# Approximate values from a learned model

La3SiSb (Cmmm, orthorhombic) by ML-r2SCAN+rVV10 → bulk modulus 56 GPa
VTaSe10 (P-1, triclinic) by ML-r2SCAN → bulk modulus 18.3 GPa
Bi3NaO4I2 (P1, triclinic) by ML-r2SCAN → bulk modulus 31.2 GPa
Al4Zr3IrSc2 (P-4m2, tetragonal) by ML-r2SCAN → bulk modulus 105 GPa
AlO (Pbca, orthorhombic) by ML-r2SCAN → bulk modulus 93 GPa
RuNb8 (I4/mmm, tetragonal) by ML-r2SCAN+rVV10 → bulk modulus 198 GPa
ZnCr4S2 (Cmcm, orthorhombic) by ML-r2SCAN → bulk modulus 74 GPa
ScAsSe3 (R3m, rhombohedral) by ML-r2SCAN → bulk modulus 30.4 GPa